Formula	Symmetry	Case	Theory	Remark	ε(+/0) − Ev [eV]
cesium cadmium bromide	P6_3/mmc	Ba_Cs	ML-r2SCAN+rVV10 with HSE06 band edges	further charges may be stable	3.26